Estimates from a network trained on simulations (not first-principles results)

| Crystal | Symmetry | Method | Result |
|---|---|---|---|
| potassium calcium niobium oxide (KCaNb2O6) | Cmmm | ML-r2SCAN+U | V/N 13 Å3/atom |
| Ca2GaCuNi4Sn | P3m1 | ML-DFT (r2SCAN) | absorptive part of the interband relative permittivity at 5 eV 4.8 |